Mo3O16P3 (space group P-1, no. 2) by ML-r2SCAN+U → electron effective mass 8.9 m_e
Al2MgTe4 (space group I-4, no. 82) by ML-r2SCAN+rVV10, without spin-orbit coupling, over all directions → electron effective mass 0.46 m_e
S6H16F4Sb2Pb (space group P2_1/c, no. 14) by ML-r2SCAN+rVV10 → electron effective mass 0.81 m_e
PaNi2Tl3O6 (space group C2/m, no. 12) by ML-r2SCAN+U → electron effective mass 0.49 m_e
Zn2PO4F (space group C2/c, no. 15) by ML-r²SCAN → electron effective mass 0.42 m_e
CuZnLaS3 (space group Pnma, no. 62) by ML-r²SCAN → electron effective mass 0.93 m_e
TaBi3O7 (space group C222_1, no. 20) by ML-r²SCAN → electron effective mass 0.79 m_e
TaGaCa4O8 (space group P2_1/c, no. 14) by ML-r²SCAN → electron effective mass 1.31 m_e
YLiRb2Cl6 (space group Fm-3m, no. 225) by ML-r2SCAN+rVV10 → electron effective mass 1.86 m_e
Pb8H14Br2N10 (space group P-1, no. 2) by ML-r2SCAN+rVV10 → electron effective mass 0.52 m_e
BiCa4SbI2 (space group I4_122, no. 98) by ML-r2SCAN+rVV10 → electron effective mass 0.47 m_e
Cd2Sb2Se5 (space group P-3m1) by ML-r2SCAN+rVV10, without spin-orbit coupling, over all directions → electron effective mass 0.209 m_e
HgCd3S4 (space group P-43m) by ML-r2SCAN+rVV10 → electron effective mass 0.129 m_e
IrAgCsF6 (space group P312, no. 149) by ML-r²SCAN → electron effective mass 26.5 m_e
Mg(SCIn)2·2H2O (space group Pnma, no. 62) by ML-r2SCAN+rVV10 → electron effective mass 0.57 m_e
In2PoSe4 (space group I4/m, no. 87) by ML-r2SCAN+rVV10 → electron effective mass 0.28 m_e
WAgCaSr2O6 (space group C2/c, no. 15) by ML-r2SCAN+U → electron effective mass 1.43 m_e
TiB2P4O14 (space group P1, no. 1) by ML-r2SCAN+U → electron effective mass 28 m_e
CuYSe2 (space group P2/m, no. 10) by ML-r2SCAN+rVV10 → electron effective mass 0.48 m_e
Re6Sr2S11 (space group R-3c, no. 167) by ML-r²SCAN → electron effective mass 4.1 m_e
Dy3Rb6SbTe10 (space group P2_1, no. 4) by ML-r2SCAN+rVV10 → electron effective mass 0.77 m_e
ZrCd8Ag16Si7S32 (space group Cm, no. 8) by ML-r²SCAN → electron effective mass 0.28 m_e
NaK5Cl6 (space group Pna2_1, no. 33) by ML-r2SCAN+rVV10 → electron effective mass 0.45 m_e
Fr2PdAt5 (space group P4/mmm) by ML-r2SCAN+rVV10 → electron effective mass 0.241 m_e
CuAlCe2S5 (space group I-4, no. 82) by ML-r²SCAN → electron effective mass 15.1 m_e
GaLuSe3 (space group P6_3cm, no. 185) by ML-r²SCAN → electron effective mass 0.276 m_e
K3IBr2 (space group Imm2, no. 44) by ML-r2SCAN+rVV10 → electron effective mass 0.39 m_e
VGaK2Br6 (space group Fm-3m, no. 225) by ML-r2SCAN+U+rVV10 → electron effective mass 2.10 m_e
SnRb2Br6 (space group P2_1/c, no. 14) by ML-r2SCAN+rVV10 → electron effective mass 0.61 m_e
AlZn2AsO6 (space group C2/c, no. 15) by ML-r²SCAN → electron effective mass 0.33 m_e
LiCs2Sb3F12 (space group R3, no. 146) by ML-r²SCAN → electron effective mass 2.09 m_e
ZrPdSr2O6 (space group Fm-3m, no. 225) by ML-r²SCAN → electron effective mass 0.45 m_e